Surrogate-model predictions

3C-SiC, complex of a B_C substitution and a Ga_Si substitution by estimated HSE06 => neutral binding energy 1.21 eV
wurtzite ZnO, S on the O sublattice and Nb occupying one Zn site on neighbouring sites by estimated HSE06 (remark: shallow levels aren't counted) => ε(+3/+2) referenced to the valence band edge 1.46 eV
cubic Sc2O3, sulfur on the oxygen site paired with a chromium interstitial by surrogate HSE06 => binding energy (positive if they attract) (S_O(0) + Cr_i(-1) → S_O–Cr_i(-1)) 0.54 eV
α-Al2O3, titanium replacing an aluminum atom beside scandium substituting for aluminum by estimated HSE06 => reaction energy gain for Sc_Al(-1) + Ti_Al(-1) → Sc_Al–Ti_Al(-2) 0.41 eV
BN in F-43m, single Ga atom replacing B directly beside interstitial Cu by ML-estimated HSE06 => pair binding energy at total charge +1 0.26 eV
cubic BAs, nearest-neighbor pair of substitutional silicon on the boron sublattice and chlorine substituting for arsenic by ML-estimated HSE06 (remark: shallow levels aren't counted) => position of the +2/+1 level above the VBM 0.38 eV
o-HfO2 in Pca21, 1NN complex of substitutional Si on the Hf site with the Co interstitial by ML-predicted HSE06 => association energy for Si_Hf(0) + Co_i(+2) → Si_Hf–Co_i(+2) 1.17 eV
zinc-blende GaAs in F-43m, Mn on Ga's site next to W on Ga's site by surrogate HSE06 (remark: shallow levels aren't counted) => transition level below conduction band (0/-1) 0.21 eV
hexagonal La2O3, complex of a Sc_La substitution and an O_i interstitial by ML-estimated HSE06 (remark: shallow levels aren't counted) => thermodynamic +2/0 level above the valence band 0.91 eV
wurtzite GaN, Cl replacing a N atom paired with a Ga atom at an interstitial site by ML-predicted HSE06 => complex binding energy for total charge +5 -2.38 eV
2H-WS2 in P63/mmc, substitutional Zn on the W site directly beside Se at a site normally held by S by estimated HSE06 (remark: shallow levels aren't counted) => position of the -2/-3 level above the VBM 1.14 eV
HfZrO4 in Pc, Cr_i interstitial beside a Zr_O substitution, an ordered alloy by ML-predicted HSE06 => reaction energy gain for Zr_O(+2) + Cr_i(+1) → Zr_O–Cr_i(+3) 1.02 eV